Sr2CaLaTe4 (#10); ML-r2SCAN+rVV10; interband ε2 (0.75 eV): 0.63